Crystal  Symmetry  Theory  C12 [GPa]
GaGeTe3  P-31m  ML-r2SCAN+rVV10  28
Sr2Rh4Sn3As  P-4m2, No. 115  ML-DFT (r2SCAN)  72